Surrogate-model predictions

{"compound": "monoclinic MoO2 (100) on fcc Co (100)", "method": "estimated r2SCAN+rVV10", "work of separation [J m-2]": 2.23}
{"compound": "MnSb (10-10) on NaInSe2 (11-20)", "method": "estimated r2SCAN+rVV10", "remark": "this method failed a lab check: work of separation", "work of separation [J m-2]": 0.9}
{"compound": "I-42d AgAlTe2(101) on F-43m GaP(110)", "method": "estimated r2SCAN+rVV10", "work of separation [J m-2]": 0.53}
{"compound": "RbPrSe2 (0001) on CdCl2 (0001)", "method": "estimated r2SCAN+rVV10", "work of separation [J m-2]": 0.18}
{"compound": "YGa2 (0001) on PtSe2 (0001)", "method": "estimated r2SCAN+rVV10", "work of separation [J m-2]": 2.03}
{"compound": "FeAl3Si2 (100) on RbSmS2 (10-14)", "method": "estimated r2SCAN+rVV10", "remark": "this method failed a lab check: work of separation", "work of separation [J m-2]": 0.79}
{"compound": "KNdTe2 (10-11) on GaSb (110)", "method": "estimated r2SCAN+rVV10", "work of separation [J m-2]": 0.26}
{"compound": "P (010) on TlAgTe (001)", "method": "estimated r2SCAN+rVV10", "work of separation [J m-2]": 0.29}
{"compound": "Nb2GaC (0001) on PbI2 (0001) [4H polytype]", "method": "estimated r2SCAN+rVV10", "remark": "this method failed a lab check: work of separation", "work of separation [J m-2]": 1.14}
{"compound": "P-3m1 Ba5Nb4O15(0001) on P63/mmc Al5C3N(0001)", "method": "estimated r2SCAN+rVV10", "work of separation [J m-2]": 0.75}
{"compound": "Sm (0001) on PrCuS2 (001)", "method": "estimated r2SCAN+rVV10", "remark": "this method failed a lab check: work of separation", "work of separation [J m-2]": 2.27}
{"compound": "TaAs (103) on AgScSe2 (10-10)", "method": "estimated r2SCAN+rVV10", "remark": "this method failed a lab check: work of separation", "work of separation [J m-2]": 0.65}